A fitted model's guesses for real and hypothetical materials (not first-principles results)

| Compound | Symmetry | Functional | Result |
|---|---|---|---|
| WRhB | Pnma | ML-r2SCAN | volume per atom 12 Å3/atom |
| Rh16Sn7HfCa16 | P4/mmm | ML-r2SCAN | universal anisotropy index (5G_V/G_R + K_V/K_R − 6) 0.3 |